Q: What does ML-r²SCAN+rVV10 give for sodium lanthanum copper hydride (NaLaCuH5) (Ama2, no. 40) (calculated at 300 K)?
A: The percentage of κ_lat carried by phonon coherences is 9.1.

Q: What does ML-r²SCAN give for Zn2MnWN4 (Pmn21) (at 300 K)?
A: The percentage of κ_lat carried by phonon coherences is 0.7.

Task: estimate the ML-r²SCAN result for HfGe2N4 (Pc, no. 7) (calculated at 300 K).
Answer: percentage of κ_lat carried by phonon coherences 1.1

Task: estimate the ML-r²SCAN result for Mn2Co(CN)6 (P-31m) (at 300 K).
Answer: percentage of κ_lat carried by phonon coherences 15.0

Q: What does ML-r²SCAN give for Na2CuSbS4 (I-42m, no. 121) (calculated at 300 K)?
A: The percentage of κ_lat carried by phonon coherences is 18.2.

Task: estimate the ML-r²SCAN result for Ca2SrGe6O12N2 (P-3, no. 147) (calculated at 300 K).
Answer: percentage of κ_lat carried by phonon coherences 37.4

Task: estimate the ML-r²SCAN result for calcium gallium nitride (Ca3GaN3) (P6_3/m, no. 176) (calculated at 300 K).
Answer: percentage of κ_lat carried by phonon coherences 4.7

Task: estimate the ML-r²SCAN+U result for lithium chromium fluoride (LiCrF4) (P2_1/c, no. 14) (calculated at 300 K).
Answer: percentage of κ_lat carried by phonon coherences 15.4

Q: What does ML-r²SCAN+rVV10 give for Zn(ClO2)2 (Ccce, no. 68) (calculated at 300 K)?
A: The percentage of κ_lat carried by phonon coherences is 10.5.

Q: What does ML-r²SCAN+U give for Ba3Mg2Nb3Fe8P6O34 (Pca2_1, no. 29) (calculated at 300 K)?
A: The percentage of κ_lat carried by phonon coherences is 25.1.

Task: estimate the ML-r²SCAN+rVV10 result for KZnCuTe2As4S3 (I-4m2) (at 300 K).
Answer: percentage of κ_lat carried by phonon coherences 17.9

Q: What does ML-r²SCAN give for cerium yttrium scandium sulfide (Ce2YScS6) (C2, no. 5) (calculated at 300 K)?
A: The percentage of κ_lat carried by phonon coherences is 9.4.